* Gd2(C3H2O6)3·6H2O (R32): ML-r²SCAN+rVV10 (remark: without LO-TO splitting) highest zone-center phonon 3647 cm⁻¹
* ErNbO4 (erbium niobium oxide) (P2/c): ML-r2SCAN meta-GGA (remark: without LO-TO splitting) highest zone-center phonon 805 cm⁻¹
* Ca3Al2N4 (calcium aluminum nitride) (P21/c): ML-r2SCAN meta-GGA (remark: without LO-TO splitting) highest zone-center phonon 765 cm⁻¹
* BeMoO4 (F-43m): ML-r2SCAN meta-GGA (remark: without LO-TO splitting) highest zone-center phonon 1079 cm⁻¹
* Li3Ta3OSe2F12 (P4/n): ML-r²SCANh (remark: without LO-TO splitting) highest zone-center phonon 864 cm⁻¹
* Li2CN2 (I4/mmm): ML-r2SCAN meta-GGA (remark: without LO-TO splitting) highest zone-center phonon 2129 cm⁻¹
* LiGdS2 (lithium gadolinium sulfide) (R-3m): ML-r2SCAN meta-GGA (remark: without LO-TO splitting) highest zone-center phonon 305 cm⁻¹
* MoSi2O6 (Cmmm): ML-r²SCAN+U (remark: without LO-TO splitting) highest zone-center phonon 978 cm⁻¹
* FrNp2Tl4Ag3S8 (P-4): ML-r2SCAN meta-GGA (remark: without LO-TO splitting) highest zone-center phonon 294 cm⁻¹
* Ba2HfOS3 (Fddd): ML-r²SCANh (remark: without LO-TO splitting) highest zone-center phonon 558 cm⁻¹
* CeTh3O8 (cerium thorium oxide) (I-43m): ML-r²SCAN+U (remark: without LO-TO splitting) highest zone-center phonon 556 cm⁻¹
* Se10O19 (Pmc21): ML-r2SCAN meta-GGA (remark: without LO-TO splitting) highest zone-center phonon 952 cm⁻¹
* Bi6PtO12 (bismuth platinum oxide) (R-3): ML-r2SCAN meta-GGA (remark: without LO-TO splitting) highest zone-center phonon 627 cm⁻¹
* RuIrGa2 (Fm-3m): ML-r2SCAN meta-GGA (remark: without LO-TO splitting) highest zone-center phonon 234 cm⁻¹
* Mg3Al6HgO13 (P21/m): ML-r²SCAN+rVV10 (remark: without LO-TO splitting) highest zone-center phonon 815 cm⁻¹
* Sr7Fe(BIn3)6 (R-3): ML-r²SCAN+U (remark: without LO-TO splitting) highest zone-center phonon 569 cm⁻¹
* Sb2(SO4)3 (P21/c): ML-r2SCAN meta-GGA (remark: without LO-TO splitting) highest zone-center phonon 1298 cm⁻¹
* Zn3As2S6 (I-43m): ML-r²SCAN+rVV10 (remark: without LO-TO splitting) highest zone-center phonon 383 cm⁻¹
* TbSc2O4I (P4/mmm): ML-r2SCAN meta-GGA (remark: without LO-TO splitting) highest zone-center phonon 645 cm⁻¹
* Sr3CaO8 (strontium calcium oxide) (Pnma): ML-r2SCAN meta-GGA (remark: without LO-TO splitting) highest zone-center phonon 929 cm⁻¹
* Ba5La3Ta2In3O19 (P42mc): ML-r2SCAN meta-GGA (remark: without LO-TO splitting) highest zone-center phonon 799 cm⁻¹
* Gd3YV4O16 (C222): ML-r2SCAN meta-GGA (remark: without LO-TO splitting) highest zone-center phonon 910 cm⁻¹
* Hf3N4 (hafnium nitride) (C2/m): ML-r2SCAN meta-GGA (remark: without LO-TO splitting) highest zone-center phonon 760 cm⁻¹
* TlIn3Ga4N8 (thallium indium gallium nitride) (P-4): ML-r2SCAN meta-GGA (remark: without LO-TO splitting) highest zone-center phonon 665 cm⁻¹